Estimated by a model fitted to DFT

monoclinic HfO2, nitrogen–nitrogen complex (N_i–N_O) | ML-estimated DFT-HSE06 (remark: shallow levels aren't counted) | (6+/4+) thermodynamic transition level below the conduction band edge 5.16 eV
4H-SiC (space group P63mc), selenium–nitrogen complex (Se_Si–N_C) | ML-predicted DFT-HSE06 (remark: shallow levels aren't counted) | (0/−) thermodynamic transition level below the conduction band edge 0.19 eV
monoclinic ZrO2 (space group P21/c), Al on Zr's site next to interstitial Fe | surrogate DFT-HSE06 (remark: shallow levels aren't counted) | (2+/+) thermodynamic transition level below the conduction band edge 3.22 eV
HfZrO4 (space group Pc), sulfur–rhenium complex (S_O–Re_Zr), ordered arrangement of the alloy atoms | ML-estimated DFT-HSE06 (remark: shallow levels aren't counted) | (−/2−) thermodynamic transition level below the conduction band edge 0.81 eV
wurtzite BeO, hydrogen–indium complex (H_i–In_Be) | ML-estimated DFT-HSE06 (remark: shallow levels aren't counted) | (0/2−) thermodynamic transition level below the conduction band edge 1.28 eV